Rough figures, taken from calculations and perturbed at random

{"formula": "Mo", "case": "C in interstitial configuration, bcc", "xc": "approximate r2SCAN", "energy barrier for diffusion (excluding formation) (in all three dimensions) [eV]": 1.69}
{"formula": "bixbyite Y2O3", "case": "Fe_int carrying total charge 0, unpaired electrons: 2", "xc": "approximate r2SCAN", "migration enthalpy (in all three dimensions) [eV]": 1.09}
{"formula": "InGaAs2", "sg": "P-4m2", "case": "migration of interstitial Li, ordered zinc-blende, charge +1", "xc": "approximate r2SCAN", "migration barrier (within the (0 0 1) plane) [eV]": 0.31}
{"formula": "Si", "case": "vacancy-assisted S on Si sites (with V_Si) carrying total charge +1, diamond-cubic, unpaired electrons: 1", "xc": "approximate r2SCAN", "remark": "The lowest form's or the saddle's largest moves, in the smaller cell and then in HSE06, add up to over 0.8 Å, so HSE06's value is less sure", "migration barrier (in all three dimensions) [eV]": 2.21}
{"formula": "WSe2", "sg": "P63/mmc", "case": "mobile interstitial Ge in charge state +2, bulk 2H", "xc": "approximate HSE06", "remark": "r2SCAN's barrier changed by -0.14 eV from the smaller supercell to the larger, so it may not be converged in the cell's size", "migration barrier (within the (0 0 1) plane) [eV]": 1.09}
{"formula": "BN", "sg": "P63/mmc", "case": "Mo interstitial in the +2 charge state, hexagonal, unpaired electrons: 2", "xc": "approximate r2SCAN", "energy barrier for diffusion (excluding formation) (within the (0 0 1) plane) [eV]": 1.39}
{"formula": "HfSiO4", "sg": "I41/amd", "case": "Ti migration by the interstitial mechanism, zircon-type, charge +4", "xc": "approximate r2SCAN", "remark": "r2SCAN's barrier changed by +0.55 eV from the smaller supercell to the larger, so it may not be converged in the cell's size", "migration barrier (along [0 0 1]) [eV]": 1.34}
{"formula": "litharge-type SnO", "case": "interstitial Si, q = +2", "xc": "approximate r2SCAN", "remark": "r2SCAN's barrier changed by +0.76 eV from the smaller supercell to the larger, so it may not be converged in the cell's size; The r2SCAN search in 216 sites also met a path whose top is at only about 1.3 eV", "diffusion barrier (within the (0 0 1) plane) [eV]": 1.79}
{"formula": "SiC", "sg": "P63mc", "case": "As on Si moving with a neighbouring V_Si in charge state -2, 4H, unpaired electrons: 1", "xc": "approximate HSE06", "migration energy (within the (0 0 1) plane) [eV]": 3.21}
{"formula": "fcc Ni", "case": "vacancy-assisted Mg on Ni sites (with V_Ni)", "xc": "approximate r2SCAN", "migration enthalpy (in all three dimensions) [eV]": 1.55}
{"formula": "ZnSe", "sg": "F-43m", "case": "Sc migration by the vacancy mechanism, zinc-blende, on Zn's site, paired with a vacancy of Zn, charge -1", "xc": "approximate HSE06", "hopping barrier for long-range diffusion (in all three dimensions) [eV]": 0.95}
{"formula": "Ag", "case": "Sn on the Ag site paired with a Ag vacancy, fcc", "xc": "approximate r2SCAN", "energy barrier for diffusion (excluding formation) (in all three dimensions) [eV]": 0.55}
{"formula": "AlAs", "sg": "F-43m", "case": "Ta migration by the interstitial mechanism, zinc-blende, charge +2, unpaired electrons: 3", "xc": "approximate r2SCAN", "remark": "If the spin changes on the way, to 1 unpaired electrons, the barrier in r2SCAN could be as low as 2.27 eV; If the spin changes on the way, to 1 unpaired electrons, the barrier in HSE06 could be as low as 2.34 eV", "migration barrier (in all three dimensions) [eV]": 2.73}
{"formula": "GaN", "case": "mobile interstitial Ni in the +2 charge state, wurtzite, unpaired electrons: 2", "xc": "approximate r2SCAN", "activation energy for migration (within the (0 0 1) plane) [eV]": 1.6}
{"formula": "zinc-blende GaSb", "case": "Sc_Ga with a neighbouring V_Ga [-3]", "xc": "approximate r2SCAN", "migration barrier (in all three dimensions) [eV]": 1.75}
{"formula": "C", "sg": "Fd-3m", "case": "0 state of interstitial Pt atoms, diamond-cubic", "xc": "approximate r2SCAN", "rate-limiting migration barrier (in all three dimensions) [eV]": 4.67}
{"formula": "BAs", "case": "interstitially diffusing Hf, q = 0, zinc-blende", "xc": "approximate HSE06", "kinetic barrier to long-range diffusion (in all three dimensions) [eV]": 2.68}
{"formula": "Ge", "sg": "Fd-3m", "case": "aluminum migration by the interstitial mechanism, diamond-cubic, charge +1", "xc": "approximate r2SCAN", "migration energy (in all three dimensions) [eV]": 0.79}
{"formula": "rock-salt TaC", "case": "Al on the Ta site paired with a Ta vacancy", "xc": "approximate r2SCAN", "remark": "The lowest form has the vacancy as far from the guest as the definition allows, so they may repel, and be kept together only by the definition", "kinetic barrier to long-range diffusion (in all three dimensions) [eV]": 5.05}
{"formula": "HfO2", "sg": "P21/c", "case": "0 state of the S_O–V_O complex, monoclinic", "xc": "approximate r2SCAN", "kinetic barrier to long-range diffusion (within the (1 0 0) plane) [eV]": 3.18}
{"formula": "ZrO2", "sg": "P42/nmc", "case": "Y_Zr + V_Zr complex [-5], tetragonal", "xc": "approximate r2SCAN", "remark": "r2SCAN's barrier changed by -0.88 eV from the smaller supercell to the larger, so it may not be converged in the cell's size; The guest and the vacancy have formal charges of one sign, so they may repel, and be kept together only by the definition; With this defect the whole of the smaller supercell can distort from the tetragonal structure, and fall in r2SCAN by 0.9 eV; The lowest form's or the saddle's largest moves, in the smaller cell and then in HSE06, add up to over 0.8 Å, so HSE06's value is less sure", "energy barrier for diffusion (excluding formation) (within the (0 0 1) plane) [eV]": 2.88}
{"formula": "β-Si3N4", "case": "Ag in interstitial configuration [0], unpaired electrons: 1", "xc": "approximate HSE06", "diffusion barrier (along [0 0 1]) [eV]": 0.19}
{"formula": "TiO2", "case": "interstitial Fe atom in the +3 charge state, anatase, unpaired electrons: 5", "xc": "approximate r2SCAN", "migration barrier (in all three dimensions) [eV]": 0.34}
{"formula": "MoS2", "case": "Cu interstitial in charge state +1, bulk 2H", "xc": "approximate r2SCAN", "migration barrier (within the (0 0 1) plane) [eV]": 0.4}